Estimates, from a fitted model

P-1 SrSe2O7 has an ML-estimated Debye temperature of approximately 280 K.
Here, TiK2SiO5 has an ML-estimated forbidden gap of 2.9 electron-volts.